Learned estimates of DFT results

At the ML-r²SCAN+rVV10 level, amorphous Al59Zr28Si13 oxide (remark: a learned potential made the glass) shows a ΔE_f of -3.30 eV/atom.

At the ML-r²SCAN+rVV10 level, Si2H2O4·2H2O [P2_1/c] shows a m_e* of 0.62 m_e.